Estimates for ideal, clean interfaces

| crystal | theory | remark | work of separation [J m-2] |
|---|---|---|---|
| P6/mmm TiB2(10-12) on I4/mmm WSi2(101) | ML-estimated r²SCAN+rVV10 | - | 3.5 |
| defect chalcopyrite ZnAl₂Se₄(100) covered by tetragonal Cu₂HgGeS₄(001) | ML-estimated r²SCAN+rVV10 | - | 0.28 |
| orthorhombic TiGe₂(010) covered by rock-salt InTe(100) | ML-estimated r²SCAN+rVV10 | - | 0.9 |
| rhombohedral Ti₅Al₂C₃(0001) covered by cubic YZn(100) | ML-estimated r²SCAN+rVV10 | - | 3.43 |
| fcc Pt(100) covered by cubic LaTe(100) | ML-estimated r²SCAN+rVV10 | - | 3.25 |
| hexagonal GaN(101̄0) covered by hcp Lu(0001) | ML-estimated r²SCAN+rVV10 | this method failed a lab check: work of separation | 3.18 |
| cubic GaAs(110) covered by fcc Th(100) | ML-estimated r²SCAN+rVV10 | this method failed a lab check: work of separation | 2.05 |
| Pt(111) on NaCl(001) (rock salt structure) | ML-estimated r²SCAN+rVV10 | this method failed a lab check: a work of adhesion's change between two substrates | 0.54 |
| β-W(111) covered by bcc Cr(110) | ML-estimated r²SCAN+rVV10 | - | 4.7 |
| cubic TlBr(110) covered by orthorhombic NdGaO₃(001) | ML-estimated r²SCAN+rVV10 | - | 0.95 |
| orthorhombic PbBr₂(001) covered by FeB-type ZrGe(001) | ML-estimated r²SCAN+rVV10 | this method failed a lab check: work of separation | 0.73 |
| trigonal Ti₆O(0001) covered by hexagonal Tc(101̄1) | ML-estimated r²SCAN+rVV10 | - | 5.76 |
| tetragonal PbTiO₃(100) covered by cubic TiNiSn(110) | ML-estimated r²SCAN+rVV10 | - | 1.83 |
| I41/amd Mo2N(101) on P213 FeSi(110) | ML-estimated r²SCAN+rVV10 | this method failed a lab check: work of separation | 4.97 |
| Fm-3m Na2O(110) on I4/m Ga2Te5(101) | ML-estimated r²SCAN+rVV10 | - | 1.26 |
| cubic Cs₂GeF₆(110) covered by cubic PbSe(110) | ML-estimated r²SCAN+rVV10 | - | 0.33 |